At the ML-r²SCAN level, amorphous Al50Sb38La12 oxide (remark: a learned potential made the glass) shows a ΔE_form of -2.66 eV atom⁻¹.

According to ML-HSE06 + spin-orbit coupling, AlP/GaAs0.875P0.125 on AlAs0.375P0.625(001) (remark: this method failed a lab check) has a valence-band offset (first layer minus the second layer) of -1.08 eV.

At the ML-r2SCAN+rVV10 level, a neutral vacancy on the S sublattice in cesium chromium sulfide (CsCr5S8) in C2/m (S-rich conditions) shows a ΔEf of 3.14 eV.

At the ML-r²SCAN level, VSn2 on a ZnSe (110) substrate shows an energy per unit interface area of 0.71 J/m².

According to ML-r²SCAN, calcium zinc nitride (CaZn2N2) in P-3m1 has an ε(0) of 19.0.

At the ML-r2SCAN and r2SCAN+rVV10 level, AlTeF in Pbca shows a high-frequency dielectric constant of 4.84.

At the ML-r2SCAN+rVV10 level, La2MgBi4Pd2 intermetallic in Fmmm shows a K0 of 66 GPa.

According to an ML model of a learned potential, melt-quenched amorphous (MgO)0.61(SiO2)0.26(SrO)0.13 has a density ρ of 3.14 g/cm³.

At the ML-r2SCAN+rVV10 level, the 1L-SnS/Cd (0001) interface shows a work of separation without relaxation of 0.52 J/m².

At the ML-HSE06 + spin-orbit coupling level, a GaSb0.9375As0.0625/Cd0.6875Mg0.3125S0.75Te0.25 heterostructure on InP(110) (remark: this method failed a lab check) shows a valence-band offset (first layer minus the second layer) of 1.74 eV.

At the ML-r2SCAN+rVV10 level, the 1L-BiOCl/WSi2 (110) interface shows a work of separation without relaxation of 0.50 J/m².

At the ML-r2SCAN0 level, Be4Zn2Se4SO in P6322 shows a formation energy per atom of -1.21 eV atom⁻¹.

According to ML-r²SCAN, BiBeSiBO6 in Pca21 has a r2SCAN-BTE orientationally averaged lattice thermal conductivity at 300 K in the isotopically pure limit of 4.1 W m⁻¹ K⁻¹.

At the ML-HSE06 + spin-orbit coupling level, an Al0.25In0.75P/InP0.5625As0.4375 heterostructure on InP(001) (remark: this method failed a lab check) shows a conduction-band offset (second layer minus the first layer) of -0.54 eV.

At the ML-r2SCAN+rVV10 level, SrHfO3 (010) [Pnma]/SrNiF6 (11-20) [R-3m] (remark: this method failed a lab check) shows a work of separation W_sep of 1.22 J/m².

According to ML-r2SCAN+rVV10, Ru (0001) in contact with YVO4 (100) (remark: this method failed a lab check) has a work of separation W_sep of 1.08 J/m².